Estimated by a model fitted to DFT

We ran ML-HSE on the vanadium interstitial adjacent to a rhenium dopant on a tungsten site in 2H-tungsten(IV) selenide (space group P63/mmc, no. 194) and found that its binding energy Eb (> 0 is attractive) for Re_W^{•} + vanadium_i^{••} → (Re_W–vanadium_i)^{•••} is -0.73 eV.

When the vanadium interstitial adjacent to a boron dopant on a gallium site in gallium mononitride (GaN) is calculated with surrogate HSE, the binding energy Eb (> 0 is attractive) for B_Ga^{×} + vanadium_i^{•••} → (B_Ga–vanadium_i)^{•••} is 1.48 eV.

When a lanthanum dopant on a germanium site adjacent to a copper dopant on a germanium site in alpha-quartz germanium oxide is calculated with ML-predicted HSE (remark: shallow levels aren't counted), the (+1/0) level's depth below the conduction band minimum is 4.04 eV.

We ran ML-HSE on a titanium dopant on a boron site adjacent to a gallium dopant on a nitrogen site in c-boron nitride (remark: shallow levels aren't counted) and found that its (+3/+2) level's depth below the conduction band minimum is 5.47 eV.